This document contains no calculations or measurements, only machine-learned estimates of what each named method would give. Some random noise has been added.

The entry for substitutional Zn in the interfacial region of Mo3Ge (A15)/Si(001) (remark: an idealized interface) records the ML-r2SCAN interface segregation energy (lowest-energy interface site minus semiconductor bulk site) as about -1.48 eV.
This section concerns the interface between Ni(001) and baddeleyite-type HfO2(001) containing 7.6 atoms of O per square nanometre (remark: this method failed a lab check: a work of adhesion's change between two substrates), whose interfacial work of separation (both surfaces relaxed, impurity retained by the one that binds it more strongly) in ML-r2SCAN+rVV10 is 1.4 J/m².
If you need the pair binding energy for substitutional Ba on the Zn site paired with Ta at an interstitial site at nearest-neighbour distance in InGaZnO4 (remark: all defects neutral), ML-HSE06 gives 0.0 eV.
ML-r2SCAN puts the relaxed interfacial work of separation for Pt(111) on RuO2(110) (rutile structure) with 6.4 atoms of H per square nanometre between them (remark: not checked against measurements) at 0.81 J/m2.
For Co at an interstitial site next to a substitutional Se atom in Ge (Fd-3m), ML-HSE06 gives the neutral complex binding energy as about 1.4 eV.
The ML-HSE06 prediction for the pair stabilization energy (energy saved by combining two neutral defects into a neutral complex) of the C interstitial adjacent to vanadium occupying one Si site in SiGe (F-43m) is about 2.7 eV.
